Output of a DFT surrogate (not first-principles results).

ML-r2SCAN+rVV10 run on K2MgCdAs2 in P2_1/c, no. 14 finished: average lattice thermal conductivity κL at 300 K without isotope scattering (Boltzmann transport equation, r2SCAN) = 1.65 W/m·K
ML-r²SCAN run on ZrF4 in P42/m, at 300 K finished: lattice thermal conductivity κ_pure of isotopically pure material = 5.0 W/m·K
ML-r2SCAN+rVV10 run on SrGaAlSe4 in P4/nbm, at 300 K finished: lattice thermal conductivity κ_pure of isotopically pure material = 2.97 W/m·K
ML-r2SCAN+rVV10 run on CsRb9Co3CuBr18 in P21/m, at 300 K finished: lattice thermal conductivity κ_pure of isotopically pure material = 0.299 W/m·K
ML-r²SCAN run on Cu2BeO2 in Amm2, no. 38, for T = 300 K finished: lattice thermal conductivity κ_pure of isotopically pure material = 10.6 W/m·K
ML-r²SCAN run on Ca2MgTi3N6 in Imm2, no. 44, for T = 300 K finished: lattice thermal conductivity κ_pure of isotopically pure material = 6.0 W/m·K
ML-r²SCAN run on Ac2MgSiO6 in R-3, no. 148, for T = 300 K finished: lattice thermal conductivity κ_pure of isotopically pure material = 5.1 W/m·K
ML-r²SCAN run on Hf3Sn5Po2O20 in P21, at 300 K finished: lattice thermal conductivity κ_pure of isotopically pure material = 4.2 W/m·K
ML-r²SCAN run on Li4Ca3S4 in Immm, no. 71 finished: average lattice thermal conductivity κL at 300 K without isotope scattering (Boltzmann transport equation, r2SCAN) = 5.6 W/m·K
ML-r2SCAN+rVV10 run on Ba2SiAs4 in I-42d, no. 122, for T = 300 K finished: lattice thermal conductivity κ_pure of isotopically pure material = 1.14 W/m·K
ML-r²SCAN run on ordered Hf0.0625Zr0.9375O2 in I-42m, no. 121, for T = 300 K finished: lattice thermal conductivity κ_pure of isotopically pure material = 2.67 W/m·K
ML-r²SCAN run on Pr3BiSc4O12 in Pm, at 300 K finished: lattice thermal conductivity κ_pure of isotopically pure material = 2.90 W/m·K
ML-r2SCAN+rVV10 run on AgBS2 in R-3, no. 148, temperature: 300 finished: average lattice thermal conductivity κL at 300 K without isotope scattering (Boltzmann transport equation, r2SCAN) = 0.52 W/m·K
ML-r²SCAN run on AuScS3 in Pnma, at 300 K finished: lattice thermal conductivity κ_pure of isotopically pure material = 5.3 W/m·K
ML-r²SCAN run on BaNdGaO4 in P212121, at 300 K finished: lattice thermal conductivity κ_pure of isotopically pure material = 2.41 W/m·K
ML-r²SCAN run on yttrium(III) nitride in R3m, no. 160, for T = 300 K finished: lattice thermal conductivity κ_pure of isotopically pure material = 38 W/m·K
ML-r²SCAN run on SrMgBi6Cl6O8 in I4mm, no. 107, for T = 300 K finished: lattice thermal conductivity κ_pure of isotopically pure material = 2.26 W/m·K
ML-r²SCAN run on Y4MnAg2Sn2Se10 in Fd-3m, no. 227, for T = 300 K finished: lattice thermal conductivity κ_pure of isotopically pure material = 0.96 W/m·K
ML-r²SCAN run on CsW2AuO4 in P6_3/mmc, no. 194, for T = 300 K finished: lattice thermal conductivity κ_pure of isotopically pure material = 14.8 W/m·K
ML-r²SCAN run on TiO(NO3)2 in C2/m, at 300 K finished: lattice thermal conductivity κ_pure of isotopically pure material = 1.53 W/m·K
ML-r2SCAN+rVV10 run on BaY2Te4 in Cmcm, no. 63, for T = 300 K finished: lattice thermal conductivity κ_pure of isotopically pure material = 1.48 W/m·K
ML-r²SCAN run on Be7ZnO8 in P4/mmm, temperature: 300 finished: average lattice thermal conductivity κL at 300 K without isotope scattering (Boltzmann transport equation, r2SCAN) = 65 W/m·K
ML-r²SCAN run on Mg2TiSnO6 in P2_1/c, no. 14, temperature: 300 finished: average lattice thermal conductivity κL at 300 K without isotope scattering (Boltzmann transport equation, r2SCAN) = 4.8 W/m·K
ML-r²SCAN run on K3LaIn3Cu3Sb9P5 in P-1 finished: average lattice thermal conductivity κL at 300 K without isotope scattering (Boltzmann transport equation, r2SCAN) = 0.77 W/m·K